Estimates for ideal, clean interfaces

Within estimated r2SCAN+rVV10, fcc Pt(111) grown on trigonal AlPO$_4$(0001) (remark: this method failed a lab check: work of separation) is found to have a work of separation W$_{sep}$ of 1.58 J m⁻².
Cmcm ZrGe2(001) on P63/mmc Hf(10-10) was studied in estimated r2SCAN+rVV10, where its work of separation W$_{sep}$ equals 3.24 J m⁻².
cubic AgSbF$_6$(110) grown on cubic RuSi(110) was studied in estimated r2SCAN+rVV10, where its work of separation W$_{sep}$ equals 1.16 J m⁻².
Al(001)/MoN-terminated MoN(11$\bar{2}$0) was studied in estimated r2SCAN+rVV10 (remark: this method has passed no lab check, and failed one on pairs that react), where its work of separation W$_{sep}$ equals 3.31 J m⁻².
Cmcm La3TaO7(100) on Pa-3 FeS2(100) was studied in estimated r2SCAN+rVV10, where its work of separation W$_{sep}$ equals 0.71 J m⁻².
Cmcm ZrGe2(010) on I-43d Y2C3(100) was studied in estimated r2SCAN+rVV10, where its work of separation W$_{sep}$ equals 2.42 J m⁻².
Within estimated r2SCAN+rVV10, δ-Ni$_2$Si(100) grown on orthorhombic SrZnO$_2$(100) (remark: this method failed a lab check: work of separation) is found to have a work of separation W$_{sep}$ of 1.49 J m⁻².
Within estimated r2SCAN+rVV10, anti-ThCr2Si2-type Gd$_2$BiO$_2$(101) grown on fcc Rh(110) is found to have a work of separation W$_{sep}$ of 2.55 J m⁻².
hexagonal TaB$_2$(10$\bar{1}$1) grown on fcc Pt(110) was studied in estimated r2SCAN+rVV10, where its work of separation W$_{sep}$ equals 4.17 J m⁻².
Within estimated r2SCAN+rVV10, P213 RhSi(110) on P31c Si3N4(10-10) (remark: this method failed a lab check: work of separation) is found to have a work of separation W$_{sep}$ of 1.96 J m⁻².
Within estimated r2SCAN+rVV10, I4/m Ti4O5(001) on Pm-3m LaCd(111) is found to have a work of separation W$_{sep}$ of 1.74 J m⁻².
Within estimated r2SCAN+rVV10, tetragonal MnF$_2$(100) grown on monoclinic Zn$_2$V$_2$O$_7$(111) is found to have a work of separation W$_{sep}$ of 0.65 J m⁻².
Within estimated r2SCAN+rVV10, B2 TbMg(110) grown on monoclinic Bi$_2$In$_4$S$_9$(001) (remark: this method failed a lab check: work of separation) is found to have a work of separation W$_{sep}$ of 2.54 J m⁻².
Within estimated r2SCAN+rVV10, orthorhombic Sr$_3$GeO(010) grown on tetragonal Ba$_2$HfS$_4$(001) is found to have a work of separation W$_{sep}$ of 0.98 J m⁻².
rhombohedral Sb(0001) grown on α-Po(100) was studied in estimated r2SCAN+rVV10, where its work of separation W$_{sep}$ equals 0.47 J m⁻².
orthorhombic FeAl$_3$Si$_2$(100) grown on tetragonal MgF$_2$(100) was studied in estimated r2SCAN+rVV10 (remark: this method failed a lab check: work of separation), where its work of separation W$_{sep}$ equals 0.64 J m⁻².
Within estimated r2SCAN+rVV10, cubic LaPb$_3$(110) grown on orthorhombic Ti$_9$Se$_2$(010) is found to have a work of separation W$_{sep}$ of 1.56 J m⁻².
cubic Cs$_2$SnCl$_6$(110) grown on antifluorite Na$_2$Te(110) was studied in estimated r2SCAN+rVV10, where its work of separation W$_{sep}$ equals 0.26 J m⁻².
Within estimated r2SCAN+rVV10, Pnma PtGe(011) on Fm-3m Al(100) is found to have a work of separation W$_{sep}$ of 2.14 J m⁻².
Within estimated r2SCAN+rVV10, tetragonal TiAl$_3$(001) grown on α-Bi$_2$Ti$_4$O$_{11}$(100) (remark: this method failed a lab check: work of separation) is found to have a work of separation W$_{sep}$ of 1.19 J m⁻².
cubic ScS(100) grown on perovskite YScO$_3$(100) was studied in estimated r2SCAN+rVV10 (remark: this method failed a lab check: work of separation), where its work of separation W$_{sep}$ equals 1.05 J m⁻².
P63/mmc Hf(0001) on I4/mmm MoSi2(001) was studied in estimated r2SCAN+rVV10, where its work of separation W$_{sep}$ equals 4.36 J m⁻².
K(110)/OsB$_2$(210) was studied in estimated r2SCAN+rVV10 (remark: this method has passed no lab check, and failed one on pairs that react), where its work of separation W$_{sep}$ equals 1.35 J m⁻².
orthorhombic AlInN$_2$(100) [wurtzite (11-20)] grown on tetragonal PrSF(001) was studied in estimated r2SCAN+rVV10, where its work of separation W$_{sep}$ equals 1.92 J m⁻².